Rough figures, taken from calculations and perturbed at random.

Applied to SiO2(110) (I-42d)/hexagonal ZnS(0001)A [4H polytype], approximate r2SCAN+rVV10 gives the W_sep as about 1.73 J/m2.
In this work, the W_sep for CuAu(101) in contact with Ta2C(01−12) at the approximate r2SCAN+rVV10 level is about 3.1 J/m2.
Evaluating the W_sep for Rh(001) in contact with YF3(001) (remark: this method failed a lab check: a work of adhesion's change between two substrates) with approximate r2SCAN+rVV10 gives about 1.66 J/m2.
In the case of cubic ScPt3(111)/hexagonal MoS2(0001) (remark: this method failed a lab check: work of separation), the W_sep from approximate r2SCAN+rVV10 is about 1.9 J/m2.
System: cubic SrTiO3(110)/rhombohedral AlF3(10-14); functional: approximate r2SCAN+rVV10; W_sep: about 1.88 J/m2.
In this work, the W_sep for P63mc InN(10-10) on I41/a NbO2(100) at the approximate r2SCAN+rVV10 level is 1.8 J/m2.
The approximate r2SCAN+rVV10 number for the W_sep of Sb(0001) in contact with Ta2C(01−12) is 1.80 J/m2.
Applied to t-HfO2(001)/cubic SrTe(100), approximate r2SCAN+rVV10 gives the W_sep as about 0.57 J/m2.
For Fm-3m LaS(100) on Pnma TiB(001), approximate r2SCAN+rVV10 gives the W_sep as 2.32 J/m2.
Note that the approximate r2SCAN+rVV10 W_sep for orthorhombic TiGe2(111)/orthorhombic BaCu2S2(001) (remark: this method failed a lab check: work of separation) is 1.4 J/m2.
If you need the W_sep for orthorhombic CaTi2O4(001)/rhombohedral RbErO2(0001) (remark: this method failed a lab check: work of separation), approximate r2SCAN+rVV10 gives 0.36 J/m2.
Evaluating the W_sep for cubic ErSb(100)/tetragonal BaTiO3(100) (remark: this method failed a lab check: work of separation) with approximate r2SCAN+rVV10 gives about 1.2 J/m2.
With the approximate r2SCAN+rVV10 functional, the W_sep for P-3m1 Sc2C(0001) on P42/mnm TaO2(100) works out to about 3.2 J/m2.
Our approximate r2SCAN+rVV10 estimate of the W_sep for tetragonal Ni3P(110)/hexagonal AuSn(0001) is about 1.8 J/m2.
